Estimates, from a fitted model

# ML-estimated band gap [eV]
Ag2Se0.94Te0.06 (P212121) | 0.25
Ba0.97Li2Mg0.03SnSe4 | 2.19
CdCu2GeSe2S2 | 1.69
CsTi3Ge2P6O25 | 3.43
Tb(InSe2)3 | 1.00
GdHo0.7In0.3Se3 (Pnma) | 1.39
Bi2Te0.04Se2.96 | 0.36
Tb0.7La3.3Ga5O13 | 4.68
NaMg2B3O7 | 6.04
LaMn0.47Ga0.53O3 | 1.49
La3CuSiSe7 | 2.14
Al(DySe2)3 | 2.20
SiBi2SeI2O13 | 3.75
Ca2MnFeO5 | 1.66
Si3.6Ge0.4P4Ru | 1.80
Rb2OsCl0.03Br5.97 | 1.64